amorphous P16Se84
functional: ML-DFT-r2SCAN
remark: a learned potential made the glass
static relative permittivity: 9.5

amorphous Ge24Se44S32
functional: ML-DFT-r2SCAN
remark: a learned potential made the glass
static relative permittivity: 6.55

amorphous tin indium zinc oxide (In/(Sn+In+Zn) = 0.35, Zn/(Sn+In+Zn) = 0.29)
functional: ML-DFT-r2SCAN
remark: a learned potential made the glass
static relative permittivity: 15.3

amorphous Si71B29 oxynitride with 7% N
functional: ML-DFT-r2SCAN
remark: a learned potential made the glass
static relative permittivity: 3.83

amorphous Si76W24 at 2.550 g/cm³
functional: ML-DFT-r2SCAN
remark: a learned potential made the glass
static relative permittivity: 19.3

a-Sn₀.₅₈Ti₀.₂₇S₀.₁₅
functional: ML-DFT-r2SCAN
remark: a learned potential made the glass
static relative permittivity: 25.6

amorphous Sn34Al28Mg22Zn16 oxide
functional: ML-DFT-r2SCAN
remark: a learned potential made the glass
static relative permittivity: 12.1

amorphous magnesium hafnium oxynitride (Mg₀.₅₁Hf₀.₄₉O₀.₉₉₃N₀.₃₃₁)
functional: ML-DFT-r2SCAN
remark: a learned potential made the glass
static relative permittivity: 16.9

amorphous lanthanum hafnium zirconium oxynitride (La₀.₆₂Hf₀.₃₂Zr₀.₀₆O₀.₉₇₂N₀.₄₇₉)
functional: ML-DFT-r2SCAN
remark: a learned potential made the glass
static relative permittivity: 25.5

amorphous Te52Nb48 oxide
functional: ML-DFT-r2SCAN
remark: a learned potential made the glass
static relative permittivity: 25.9

amorphous Y59Hf28Bi10Ge3 oxide
functional: ML-DFT-r2SCAN
remark: a learned potential made the glass
static relative permittivity: 19.9

amorphous Hf73Al27 oxynitride with 50% N
functional: ML-DFT-r2SCAN
remark: a learned potential made the glass
static relative permittivity: 21.0

a-Si₀.₃₄In₀.₃₂Mg₀.₁₉Zn₀.₁₅O₁.₅
functional: ML-DFT-r2SCAN
remark: a learned potential made the glass
static relative permittivity: 10.1

a-Hf₀.₇₂Y₀.₂₂Ga₀.₀₆O₁.₈₆
functional: ML-DFT-r2SCAN
remark: a learned potential made the glass
static relative permittivity: 18.8

a-Hf₀.₅₃Al₀.₂₇Mg₀.₂O₁.₆₆
functional: ML-DFT-r2SCAN
remark: a learned potential made the glass
static relative permittivity: 15.1

a-Al₀.₄₆Zr₀.₂₃Hf₀.₂₁Ta₀.₁O₁.₈₂
functional: ML-DFT-r2SCAN
remark: a learned potential made the glass
static relative permittivity: 15.4

a-GaAlOx (Ga:Al = 80:20)
functional: ML-DFT-r2SCAN
remark: a learned potential made the glass
static relative permittivity: 10.7

amorphous Ti₂₀.₃Ge₇.₂B₆.₉O₆₅.₅
functional: ML-DFT-r2SCAN
remark: a learned potential made the glass
static relative permittivity: 15.2

amorphous silicon aluminum oxynitride (Si₀.₇Al₀.₃O₁.₄₃₉N₀.₂₇₄)
functional: ML-DFT-r2SCAN
remark: a learned potential made the glass
static relative permittivity: 5.58

a-HfTiSiOx (Hf:Ti:Si = 36:34:30)
functional: ML-DFT-r2SCAN
remark: a learned potential made the glass
static relative permittivity: 14.0

amorphous hafnium scandium silicon aluminum oxynitride (Hf₀.₇₁Sc₀.₁₆Si₀.₀₉Al₀.₀₄O₀.₇₆N₀.₇₆)
functional: ML-DFT-r2SCAN
remark: a learned potential made the glass
static relative permittivity: 22.3

amorphous scandium calcium oxynitride (Sc₀.₉₃Ca₀.₀₇O₀.₇₉₅N₀.₄₄₇)
functional: ML-DFT-r2SCAN
remark: a learned potential made the glass
static relative permittivity: 22.5

amorphous Al47Si33N20 oxide
functional: ML-DFT-r2SCAN
remark: a learned potential made the glass
static relative permittivity: 6.17

a-Hf₀.₉₂Ta₀.₀₅Si₀.₀₃Ox
functional: ML-DFT-r2SCAN
remark: a learned potential made the glass
static relative permittivity: 18.7

a-SiH (atomic ratio Si:H = 58:42, ρ = 1.958 g/cm³)
functional: ML-DFT-r2SCAN
remark: a learned potential made the glass
static relative permittivity: 10.5

a-Zn₀.₄₃Mg₀.₂₆In₀.₂₃Ga₀.₀₈O₁.₁₅
functional: ML-DFT-r2SCAN
remark: a learned potential made the glass
static relative permittivity: 12.6

a-Te₀.₃₇O₀.₂₇Sb₀.₁₉Se₀.₁₇
functional: ML-DFT-r2SCAN
remark: a learned potential made the glass
static relative permittivity: 31.3

amorphous niobium lanthanum oxynitride (Nb₀.₅₃La₀.₄₇O₁.₈₈₁N₀.₀₉₉)
functional: ML-DFT-r2SCAN
remark: a learned potential made the glass
static relative permittivity: 23.3

a-Ti₀.₈₆Ba₀.₁₄Ox
functional: ML-DFT-r2SCAN
remark: a learned potential made the glass
static relative permittivity: 27.2

a-Ge₀.₅₃W₀.₃Sn₀.₁₇O₂.₃
functional: ML-DFT-r2SCAN
remark: a learned potential made the glass
static relative permittivity: 7.9

a-In₀.₄Sn₀.₂₉Ga₀.₂₆Zn₀.₀₅O₁.₆₂
functional: ML-DFT-r2SCAN
remark: a learned potential made the glass
static relative permittivity: 14.7

a-Se₀.₇₂Sb₀.₂₁Ge₀.₀₇
functional: ML-DFT-r2SCAN
remark: a learned potential made the glass
static relative permittivity: 16.9